At the ML model of the study of adsorption in HSE06 (starting from r2SCAN's structures) level, a (0001)-oriented surface of hexagonal Ni<sub>2</sub>SbS<sub>2</sub> (space group No. 194) shows a HSE06 adsorption energy of CH<sub>3</sub> of 1.04 eV.